TlLaMoO5 (C2/m) was studied in ML-HSE06, where its predicted electronic band gap equals 4.16 eV. Hf2Zn2Mo3As3O18 (P2/c) was studied in ML-HSE06, where its predicted electronic band gap equals 2.05 eV. Within ML-HSE06, AgBi2AlO6 (R3) is found to have a predicted electronic band gap of 1.33 eV. Rb3Pr3Si6BP20 (P4/mbm) was studied in ML-HSE06 (remark: 4f levels left out), where its predicted electronic band gap equals 0.41 eV. AgBiS2 (R-3m) was studied in ML-GW (G0W0 from r²SCAN), where its predicted electronic band gap equals 0.89 eV. Within ML-HSE06, NiPo (P63/mmc) is found to have a predicted electronic band gap of 0.00 eV. Within ML-HSE06, BaCrSb (P4/nmm) is found to have a predicted electronic band gap of 0.17 eV. Within an ML model of an optimally tuned hybrid with spin-orbit coupling, Zn2Sc2O5 (R32) is found to have a predicted electronic band gap of 5.12 eV. PdPt7Bi2Hf2 (I4/mmm) was studied in ML-HSE06, where its predicted electronic band gap equals 0.00 eV. Within ML-HSE06+D3, TlCd2ScO2(OH)4F2 (P1) is found to have a predicted electronic band gap of 3.02 eV. Within ML-GW (G0W0 from r²SCAN), C11H15N3O7 (P3121) is found to have a predicted electronic band gap of 6.19 eV. Li9H8Cl2O (P21/c) was studied in ML-HSE06, where its predicted electronic band gap equals 4.75 eV. SnSb4Se2O12 (P-1) was studied in ML-HSE06, where its predicted electronic band gap equals 3.76 eV. Within ML-DD-r²SCANH with spin-orbit coupling, CsBaNpO4 (I4mm) is found to have a predicted electronic band gap of 3.32 eV. Within ML-DD-r²SCANH with spin-orbit coupling, Ba3PbS4 (Pm-3m) is found to have a predicted electronic band gap of 1.92 eV. Within ML-HSE06, SnScN2 (P4/mmm) is found to have a predicted electronic band gap of 0.00 eV.